Estimated by a model fitted to DFT

Task: estimate the ML-estimated r2SCAN+rVV10 result for tetragonal MoO2(001) on a Ta2Se3(10-1) substrate.
Answer: ideal work of separation 1.08 J/m2

Q: What does ML-estimated r2SCAN+rVV10 give for ThO2(111) on a NaLuS2(0001) substrate?
A: The ideal work of separation is 0.44 J/m2.

Task: estimate the ML-estimated r2SCAN+rVV10 result for LaGa2(0001) on a TiRu(111) substrate.
Answer: ideal work of separation 4.41 J/m2

Q: What does ML-estimated r2SCAN+rVV10 give for Fm-3m Co2MnSn(110) on Fm-3m NdTe(100)?
A: The ideal work of separation is 1.76 J/m2.

Q: What does ML-estimated r2SCAN+rVV10 give for Ni3Si(110) on a MnTiO3(0001) substrate (remark: this method failed a lab check: work of separation)?
A: The ideal work of separation is 2.07 J/m2.

Task: estimate the ML-estimated r2SCAN+rVV10 result for ZrNi3(10-10) on an AgGaS2(110) substrate (remark: this method failed a lab check: work of separation).
Answer: ideal work of separation 2.43 J/m2

Task: estimate the ML-estimated r2SCAN+rVV10 result for Fd-3m LiGa(110) on P63/mcm Y5Ge3(10-10).
Answer: ideal work of separation 1.79 J/m2

Q: What does ML-estimated r2SCAN+rVV10 give for CaWO4(001) with a Pt(111) overlayer (remark: this method failed a lab check: a work of adhesion's change between two substrates)?
A: The ideal work of separation is 0.59 J/m2.

Q: What does ML-estimated r2SCAN+rVV10 give for Pt(111) on B-ended W2B(001) (CuAl2 structure) (remark: this method has passed no lab check, and failed one on pairs that react)?
A: The ideal work of separation is 4.5 J/m2.

Q: What does ML-estimated r2SCAN+rVV10 give for Pnnm Pd2B(101) on P-6m2 WC(11-20)?
A: The ideal work of separation is 4.28 J/m2.

Task: estimate the ML-estimated r2SCAN+rVV10 result for BaF2(111) with a Zn(0001) overlayer (remark: this method failed a lab check: a work of adhesion's change between two substrates).
Answer: ideal work of separation 0.36 J/m2

Q: What does ML-estimated r2SCAN+rVV10 give for Pt2Si(100) on a Rh(110) substrate?
A: The ideal work of separation is 3.64 J/m2.